Estimated by a model fitted to DFT

{"compound": "trigonal PtTe2(0001)/hexagonal Zr5Ge3(0001)", "method": "ML-predicted r2SCAN+rVV10", "work of separation [J/m²]": 2.01}
{"compound": "cubic Al(110)/orthorhombic ScAlO3(100)", "method": "ML-predicted r2SCAN+rVV10", "remark": "this method failed a lab check: work of separation", "work of separation [J/m²]": 1.66}
{"compound": "orthorhombic PbBr2(100)/hexagonal AlN(10-10)", "method": "ML-predicted r2SCAN+rVV10", "work of separation [J/m²]": 0.71}
{"compound": "orthorhombic Cu2SnTe3(010)/hexagonal Nb3Se4(10-10)", "method": "ML-predicted r2SCAN+rVV10", "work of separation [J/m²]": 0.95}
{"compound": "Ru(0001) in contact with MnP-structured NiSi(210)", "method": "ML-predicted r2SCAN+rVV10", "remark": "this method has passed no lab check, and failed one on pairs that react", "work of separation [J/m²]": 4.27}
{"compound": "rhombohedral MgAl2Se4(0001)/tetragonal MgF2(100)", "method": "ML-predicted r2SCAN+rVV10", "work of separation [J/m²]": 0.18}
{"compound": "Re(0001) in contact with fluorite-structured CdF2(111)", "method": "ML-predicted r2SCAN+rVV10", "remark": "this method failed a lab check: a work of adhesion's change between two substrates", "work of separation [J/m²]": 1.12}
{"compound": "trigonal Sc2C(01-11)/cubic Ra(100)", "method": "ML-predicted r2SCAN+rVV10", "work of separation [J/m²]": 0.82}
{"compound": "P63/mmc NbSe2(0001) on Pm-3m UO3(100)", "method": "ML-predicted r2SCAN+rVV10", "remark": "this method failed a lab check: work of separation", "work of separation [J/m²]": 0.29}
{"compound": "Fm-3m Rh(100) on Pbca PdSe2(001)", "method": "ML-predicted r2SCAN+rVV10", "remark": "this method failed a lab check: work of separation", "work of separation [J/m²]": 2.17}
{"compound": "Fd-3m ZrW2(110) on I41/amd TiO2(101)", "method": "ML-predicted r2SCAN+rVV10", "remark": "this method failed a lab check: work of separation", "work of separation [J/m²]": 2.33}
{"compound": "Pt3Sn(111) in contact with Ga2O3(100) (β-gallia type)", "method": "ML-predicted r2SCAN+rVV10", "remark": "this method failed a lab check: a work of adhesion's change between two substrates", "work of separation [J/m²]": 0.7}
{"compound": "cubic NdPt2(110)/orthorhombic LaCrO3(100)", "method": "ML-predicted r2SCAN+rVV10", "remark": "this method failed a lab check: work of separation", "work of separation [J/m²]": 2.34}
{"compound": "Li(110) in contact with MnP-structured NiGe(011)", "method": "ML-predicted r2SCAN+rVV10", "remark": "this method has passed no lab check, and failed one on pairs that react", "work of separation [J/m²]": 2.28}
{"compound": "tetragonal TaAs(103)/cubic PrH2(111)", "method": "ML-predicted r2SCAN+rVV10", "work of separation [J/m²]": 1.77}
{"compound": "Ba(110) on HfSiO4(101) (zircon structure)", "method": "ML-predicted r2SCAN+rVV10", "remark": "this method failed a lab check: a work of adhesion's change between two substrates", "work of separation [J/m²]": 1.39}